Approximate values: calculated results with some random noise added.

Note on the CdSe/Hg₀.₆₂₅Cd₀.₃₇₅S₀.₈₁₂₅Te₀.₁₈₇₅ heterojunction on GaSb(001): valence band offset ΔEv (positive if lower in Hg₀.₆₂₅Cd₀.₃₇₅S₀.₈₁₂₅Te₀.₁₈₇₅) with approximate HSE06 + SOC is about -0.25 eV.
The predicted valence band offset ΔEv (positive if lower in In₀.₇₅Ga₀.₂₅Sb) for In0.9375Ga0.0625Sb/In0.75Ga0.25Sb on In0.75Ga0.25Sb(001), using approximate HSE06 + SOC, is about 0.1 eV.
Note that the approximate HSE06 + SOC valence band offset ΔEv (positive if lower in InP) for the GaAs₀.₄₃₇₅P₀.₁₂₅Sb₀.₄₃₇₅/InP heterojunction on InP(001) is 0.40 eV.
For the AlP₀.₁₂₅As₀.₈₇₅/Ga₀.₃₁₂₅In₀.₆₈₇₅P heterojunction on AlAs₀.₈₇₅P₀.₁₂₅(001), approximate HSE06 + SOC gives the valence band offset ΔEv (positive if lower in In₀.₆₈₇₅Ga₀.₃₁₂₅P) as -0.17 eV.
For the GaAs/AlP heterojunction on GaAs(001), the approximate HSE06 + SOC valence band offset ΔEv (positive if lower in AlP) is about 0.94 eV.
The approximate HSE06 + SOC prediction for the valence band offset ΔEv (positive if lower in Cd₀.₄₃₇₅Mg₀.₅₆₂₅Te) of the Hg₀.₆₂₅Mg₀.₃₇₅Se₀.₁₂₅Te₀.₈₇₅/Mg₀.₅₆₂₅Cd₀.₄₃₇₅Te heterojunction on CdTe(001) is about 0.47 eV.
Turning to the Ga₀.₅Al₀.₅As/Ga₀.₁₂₅Al₀.₈₇₅As heterojunction on GaAs(001), the approximate HSE06 + SOC valence band offset ΔEv (positive if lower in Al₀.₈₇₅Ga₀.₁₂₅As) amounts to 0.20 eV.
What does approximate HSE06 + SOC give for the valence band offset ΔEv (positive if lower in Zn₀.₈₁₂₅Cd₀.₁₈₇₅S) of Ge/Zn0.8125Cd0.1875S on ZnS0.75Te0.25(110)? 2.41 eV.
